# ML estimates for possibly hypothetical materials

ML-r2SCAN+rVV10 with HSE06 band edges predicts that a film of zinc-blende ZnTe(110) on monoclinic AlNbO4(001), fit 2 has a valence-band offset (film minus the substrate) of 3.41 eV.

ML-r2SCAN+rVV10 with HSE06 band edges predicts that Cmc21 Bi2GeO5(110) on C2/m As2Te3(001) has a valence-band offset (film minus the substrate) of -2.04 eV.

ML-r2SCAN+rVV10 with HSE06 band edges predicts that a film of M'-GdTaO4(11-1) on rhombohedral NaHoS2(10-14) (remark: 4f levels left out) has a valence-band offset (film minus the substrate) of -2.20 eV.

ML-r2SCAN+rVV10 with HSE06 band edges gives a film of cubic YN(100) on cubic MgAl2O4(100) a valence-band offset (film minus the substrate) of 3.25 eV.

ML-r2SCAN+rVV10 with HSE06 band edges gives F-43m GaSb(110) on F-43m GaP(110) a valence-band offset (film minus the substrate) of 0.79 eV.

ML-r2SCAN+rVV10 with HSE06 band edges predicts that a film of monoclinic ZrS3(001) on orthorhombic CaTiO3(100), fit 3 has a valence-band offset (film minus the substrate) of 0.77 eV.

ML-r2SCAN+rVV10 with HSE06 band edges gives a film of monoclinic Ca3V2O8(100) on wurtz-stannite Cu2CdSiSe4(010) a valence-band offset (film minus the substrate) of -2.81 eV.

ML-r2SCAN+rVV10 with HSE06 band edges predicts that a film of cubic La2O3(110) on rhombohedral KPrO2(0001) (remark: 4f levels left out) has a valence-band offset (film minus the substrate) of -0.50 eV.